{"compound": "In0.0625Al0.9375N/In0.25Ga0.75N on GaN(10−10)", "method": "ML-HSE06 with spin–orbit coupling", "remark": "this method failed a lab check", "conduction band offset ΔE_c (positive if lower in In0.0625Al0.9375N) [eV]": -1.39}